Estimates from a network trained on simulations for known or invented materials (not calculations)

When a (010)-oriented surface of CuYCaSe$_3$ (space group Cmcm, orthorhombic) is calculated with ML-r2SCAN+rVV10, the valence band maximum below the vacuum level is 3.54 eV.
When a (013)-oriented surface of potassium orthomolybdate (space group Pnma, orthorhombic) is calculated with ML-DFT-PBEsol, the valence band maximum below the vacuum level is 6.28 eV.
We ran ML-r2SCAN+rVV10 on the (100) surface of Sr(H2PaO2)2 (space group C2/c) and found that its valence band maximum below the vacuum level is 4.92 eV.
When the (110) surface of BaTiO3 (space group Pm-3m) is calculated with ML-DFT-r2SCAN, the valence band maximum below the vacuum level is 6.24 eV.
We ran ML-r2SCAN+rVV10 on a (011)-oriented surface of aluminium orthovanadate (space group Cmcm, orthorhombic) and found that its valence band maximum below the vacuum level is 8.19 eV.
When a (001)-oriented surface of ZrLuF$_7$ (space group P2$_1$, monoclinic) is calculated with ML-DFT-r2SCAN, the valence band maximum below the vacuum level is 10.23 eV.
We ran ML-r2SCAN+rVV10 on the (10-10) surface of NaCaBiCl6 (space group P-31c) and found that its valence band maximum below the vacuum level is 7.41 eV.
When a (10$\bar{1}$0)-oriented surface of Ti$_3$Zn$_2$O$_8$ (space group P6$_3$mc, hexagonal) is calculated with ML-DFT-r2SCAN, the valence band maximum below the vacuum level is 7.24 eV.
When a (100)-oriented surface of Li$_2$Ge$_6$O$_{13}$ (space group C2/m, monoclinic) is calculated with ML-DFT-r2SCAN, the valence band maximum below the vacuum level is 7.52 eV.
We ran ML-DFT-r2SCAN on the (10-11) surface of SrCa2As2 (space group P-3m1) and found that its valence band maximum below the vacuum level is 3.50 eV.
We ran ML-DFT-r2SCAN on a (310)-oriented surface of GdSbBr$_6$ (space group C2, monoclinic) and found that its valence band maximum below the vacuum level is 6.95 eV.
When a (11$\bar{2}$)-oriented surface of Sr$_3$ZrTi$_3$Si$_4$SnO$_{20}$ (space group P$\bar{1}$, triclinic) is calculated with ML-DFT-r2SCAN, the valence band maximum below the vacuum level is 5.83 eV.
We ran ML-DFT-r2SCAN on a (0001)-oriented surface of Ta$_2$ZnN$_4$ (space group P$\bar{3}$m1, trigonal) and found that its valence band maximum below the vacuum level is 6.29 eV.
We ran ML-r2SCAN+rVV10 on a (001)-oriented surface of magnesium monosulfide (space group P4/nmm, tetragonal) and found that its valence band maximum below the vacuum level is 6.07 eV.
We ran ML-r2SCAN+rVV10 on a (100)-oriented surface of dipotassium monoxide (space group Fm$\bar{3}$m, cubic) and found that its valence band maximum below the vacuum level is 1.75 eV.
When a (001)-oriented surface of Sb$_2$W$_2$O$_{11}$ (space group C2/m, monoclinic) is calculated with ML-r2SCAN+rVV10, the valence band maximum below the vacuum level is 8.52 eV.